These calculated values have been blurred a little, so none is exact

monoclinic HfO2 (P21/c), C on O's site next to interstitial F | approximate HSE06 (remark: C_O–F_i(+1) can rearrange into a lower defect; C_O–F_i can rearrange into a lower defect) | (+/0) level relative to the valence band maximum 2.82 eV
4H-SiC (P63mc), Mg on Si's site next to a vacancy of C | approximate HSE06 | (-/2-) level relative to the valence band maximum 3.5 eV
theta-alumina, defect pair of a Hf-for-Al substitution and an O monovacancy (Hf_Al–V_O) | approximate HSE06 | (0/-) level's depth below the conduction band minimum 0.95 eV
wurtzite GaN (P63mc), Li on Ga's site next to O on N's site | approximate HSE06 | E_bind (> 0 is attractive) for neutral defects 4.58 eV
diamond cubic silicon, defect pair of substitutional C and substitutional Ga (C_Si–Ga_Si) | approximate HSE06 | E_bind (> 0 is attractive) for C_Si⁰ + Ga_Si⁻ → (C_Si-Ga_Si)⁻ 0.23 eV